Rough figures, taken from calculations and perturbed at random

Compound	Symmetry	System	Functional	Remark	Result
cubic gallium phosphide	-	complex formed by an oxygen-on-phosphorus substitution and a cadmium-on-gallium substitution	approximate DFT-HSE06	-	binding energy for neutral defects (energy released on pairing) 2.73 eV
3C-silicon carbide	-	complex formed by a carbon vacancy and a boron-on-carbon substitution	approximate DFT-HSE06	-	binding energy for $\mathrm{B_{C}}$′ + $\mathrm{V_{C}}^{•}$ → ($\mathrm{B_{C}}$-$\mathrm{V_{C}}$)$^{×}$ (energy released on pairing) 1.49 eV
monoclinic zirconium dioxide	P2$_{1}$/c	complex formed by a niobium-on-zirconium substitution and a nitrogen-on-oxygen substitution	approximate DFT-HSE06	N_O–Nb_Zr(+6) may not be converged	binding energy for $\mathrm{N_{O}}^{•••••}$ + $\mathrm{Nb_{Zr}}^{•}$ → ($\mathrm{N_{O}}$-$\mathrm{Nb_{Zr}}$)$^{••••••}$ (energy released on pairing) -0.36 eV
beta-gallium(III) oxide	-	complex formed by an oxygen vacancy and a carbon-on-oxygen substitution	approximate DFT-HSE06	the host may rearrange around C_O–v_O(+4)	trap level E$_{t}$ − E$_{v}$ (4+/2+) 2.14 eV
ordered ferroelectric HZO	Pc	interstitial hydrogen ($\mathrm{H_{i}}$) diffusion, singly positive	approximate DFT-r2SCAN	-	(0 1 0) in-plane migration barrier 0.73 eV
hexagonal gallium nitride	-	complex formed by an interstitial beryllium atom and an aluminum-on-gallium substitution	approximate DFT-HSE06	-	binding energy for Fermi level at the valence band maximum (energy released on pairing) -0.14 eV
θ-aluminum oxide	-	complex formed by a nitrogen-on-oxygen substitution and a hafnium-on-aluminum substitution	approximate DFT-HSE06	-	binding energy for $\mathrm{Hf_{Al}}^{×}$ + $\mathrm{N_{O}}$′ → ($\mathrm{Hf_{Al}}$-$\mathrm{N_{O}}$)′ (energy released on pairing) 0.16 eV
zircon (ZrSiO$_{4}$)	-	complex formed by a phosphorus-on-silicon substitution and a fluorine-on-oxygen substitution	approximate DFT-HSE06	-	binding energy for neutral defects (energy released on pairing) 3.23 eV
rhombohedral LaAlO3	R-3c	Hf on Al's site next to a vacancy of La	approximate DFT-HSE06	the host may rearrange around Hf_Al–v_La(+2); a lower state of Hf_Al–v_La(+2) may be missing	binding energy for Fermi level at the valence band maximum (energy released on pairing) 0.27 eV
monoclinic hafnia	P2$_{1}$/c	complex formed by a niobium-on-hafnium substitution and a nitrogen-on-oxygen substitution	approximate DFT-HSE06	-	binding energy for neutral defects (energy released on pairing) 2.99 eV
rock salt magnesium oxide	Fm$\bar{3}$m	interstitial hydrogen ($\mathrm{H_{i}}$) diffusion, singly positive	approximate DFT-r2SCAN	-	3D migration energy barrier E$_{m}$ 0.17 eV
LiTaO3	R3c	Ca migration by the interstitial mechanism, rhombohedral, charge +2	approximate DFT-HSE06	In r2SCAN the search met a form with two or more host atoms on other elements' sites, 3.2 eV under the path's top	3D migration energy barrier E$_{m}$ 4.36 eV
zinc blende indium phosphide	-	complex formed by a tin-on-indium substitution and a selenium-on-phosphorus substitution	approximate DFT-HSE06	-	binding energy for neutral defects (energy released on pairing) -0.29 eV
wurtzite beryllium oxide	P6$_{3}$mc	interstitial titanium ($\mathrm{Ti_{i}}$) diffusion, net charge +4	approximate DFT-r2SCAN	In r2SCAN another form that isn't compact lies up to 0.1 eV below the one that the barrier counts from	(0 0 1) in-plane migration barrier 1.82 eV
2H-WSe2	P63/mmc	N on Se's site next to O on Se's site	approximate DFT-HSE06	-	binding energy for Fermi level at the valence band maximum (energy released on pairing) 0.09 eV
C	Fd-3m	B on C's site next to interstitial H	approximate DFT-HSE06	-	binding energy for Fermi level at the conduction band minimum (energy released on pairing) -1.31 eV
InGaZnO4	P2/m	Sn on In's site next to a vacancy of Ga, an ordered alloy	approximate DFT-HSE06	v_Ga(-2) can rearrange into a lower defect; v_Ga can rearrange into a lower defect	binding energy for $\mathrm{Sn_{In}}^{•}$ + $\mathrm{V_{Ga}}$′′ → ($\mathrm{Sn_{In}}$-$\mathrm{V_{Ga}}$)′ (energy released on pairing) 0.33 eV
zinc-blende CdTe	F-43m	As on Te's site next to As on Te's site	approximate DFT-HSE06	a lower state of As_Te–As_Te(-1) may be missing	binding energy for $\mathrm{As_{Te}}$′ + $\mathrm{As_{Te}}^{×}$ → ($\mathrm{As_{Te}}$-$\mathrm{As_{Te}}$)′ (energy released on pairing) 0.23 eV
tetragonal STO	I4/mcm	interstitial fluorine ($\mathrm{F_{i}}$) diffusion, singly negative	approximate DFT-r2SCAN	-	(1 1 0) in-plane migration barrier 0.75 eV
bixbyite indium(III) oxide	-	complex formed by a zirconium-on-indium substitution and a tungsten-on-indium substitution	approximate DFT-HSE06	-	trap level E$_{t}$ − E$_{v}$ (4+/3+) 2.14 eV
diamond cubic silicon	Fd$\bar{3}$m	complex formed by a substitutional indium impurity and a substitutional indium impurity	approximate DFT-HSE06	-	binding energy for $\mathrm{In_{Si}}$′ + $\mathrm{In_{Si}}^{×}$ → ($\mathrm{In_{Si}}$-$\mathrm{In_{Si}}$)′ (energy released on pairing) 0.57 eV
zircon-type hafnium silicate	-	complex formed by a hafnium vacancy and a phosphorus-on-silicon substitution	approximate DFT-HSE06	P_Si–v_Hf can rearrange into a lower defect	binding energy for neutral defects (energy released on pairing) 5.42 eV
alpha-quartz germania	P3$_{1}$21	complex formed by a nitrogen-on-oxygen substitution and an aluminum-on-germanium substitution	approximate DFT-HSE06	-	trap level E$_{t}$ − E$_{v}$ (-/2-) 4.19 eV
rhombohedral yttrium oxyfluoride	R$\bar{3}$m	interstitial gallium ($\mathrm{Ga_{i}}$) diffusion, singly positive	approximate DFT-HSE06	-	(0 0 1) in-plane migration barrier 1.51 eV
rutile tin dioxide	P4$_{2}$/mnm	complex formed by an oxygen vacancy and a tantalum-on-tin substitution	approximate DFT-HSE06	-	binding energy for $\mathrm{Ta_{Sn}}^{•}$ + $\mathrm{V_{O}}^{×}$ → ($\mathrm{Ta_{Sn}}$-$\mathrm{V_{O}}$)$^{•}$ (energy released on pairing) -0.47 eV
hexagonal boron nitride	-	complex formed by a boron-on-nitrogen antisite defect and a boron-on-nitrogen antisite defect	approximate DFT-HSE06	-	trap level E$_{t}$ − E$_{v}$ (0/-) 4.28 eV
wurtzite aluminum nitride	-	complex formed by a nitrogen vacancy and a carbon-on-nitrogen substitution	approximate DFT-HSE06	at or just beyond a band edge in HSE06	trap level E$_{t}$ − E$_{v}$ (2-/3-) 6.06 eV
α-quartz silica	P3$_{2}$21	complex formed by a hafnium-on-silicon substitution and a carbon-on-oxygen substitution	approximate DFT-HSE06	C_O–Hf_Si(+4) can rearrange into a lower defect; C_O–Hf_Si(+4) has rearranged away from the named sites; C_O–Hf_Si(+4) may not be converged; C_O–Hf_Si(+3) has rearranged away from the named sites; C_O–Hf_Si(+3) may not be converged; the host may rearrange around C_O–Hf_Si(+3); the host may rearrange around C_O–Hf_Si(+4)	trap level E$_{t}$ − E$_{v}$ (4+/3+) 0.31 eV
cubic zinc telluride	-	complex formed by a nitrogen-on-tellurium substitution and an aluminum-on-zinc substitution	approximate DFT-HSE06	-	binding energy for neutral defects (energy released on pairing) 2.85 eV
2H-molybdenum disulphide	-	complex formed by an oxygen-on-sulfur substitution and an oxygen-on-sulfur substitution	approximate DFT-HSE06	-	binding energy for $\mathrm{O_{S}}^{×}$ + $\mathrm{O_{S}}^{×}$ → ($\mathrm{O_{S}}$-$\mathrm{O_{S}}$)$^{×}$ (energy released on pairing) 0.15 eV
hexagonal lanthana	P$\bar{3}$m1	complex formed by interstitial oxygen and a germanium-on-lanthanum substitution	approximate DFT-HSE06	-	binding energy for $\mathrm{Ge_{La}}^{•}$ + $\mathrm{O_{i}}^{×}$ → ($\mathrm{Ge_{La}}$-$\mathrm{O_{i}}$)$^{•}$ (energy released on pairing) -0.13 eV